Rough figures, taken from calculations and perturbed at random

We ran approximate HSE06 on B on Al's site next to O on N's site in wurtzite AlN and found that its transition level below conduction band (+1/0) is 1.61 eV.
We ran approximate r2SCAN on Co(i) [0] in BAs (zinc-blende, unpaired electrons: 1) and found that its diffusion barrier (in all three dimensions) is 1.37 eV.